Machine-learning estimates, not calculations

compound  method  remark  work of separation [J/m²]
TiAl (101) in contact with YAlO3 (010) (orthorhombic perovskite type)  estimated r2SCAN+rVV10  this method failed a lab check: a work of adhesion's change between two substrates  2.61
R-3m KBiS2(11-20) on R-3m RbErO2(0001)  estimated r2SCAN+rVV10  -  0.26
cubic VN (100)/PbFCl-type BaHBr (001) junction  estimated r2SCAN+rVV10  this method failed a lab check: work of separation  0.37
tetragonal Hf3Ge (110)/trigonal MgO2H2 (0001) junction  estimated r2SCAN+rVV10  this method failed a lab check: work of separation  1.03
cubic Ni3Ge (110)/hexagonal Pt2Ge (10-10) junction  estimated r2SCAN+rVV10  -  3.87
Fm-3m Ag(110) on Pm-3m MgAu(111)  estimated r2SCAN+rVV10  -  2.16
cubic YMg (110)/hexagonal Zn (0001) junction  estimated r2SCAN+rVV10  -  2.01
Pm-3m Ti3InN(110) on I-4 Zr3Te(101)  estimated r2SCAN+rVV10  -  2.99
CuPd(110) on N-ended TaN(11−21) (ε-TaN structure)  estimated r2SCAN+rVV10  this method has passed no lab check, and failed one on pairs that react  2.8
fcc Al (100)/cubic Fe (100) junction  estimated r2SCAN+rVV10  -  4.95
Pm-3n Mo3Si(111) on Fm-3m Au(100)  estimated r2SCAN+rVV10  -  3.41
NiAl (110) in contact with OsO2 (101) (rutile type)  estimated r2SCAN+rVV10  this method has passed no lab check, and failed one on pairs that react  2.79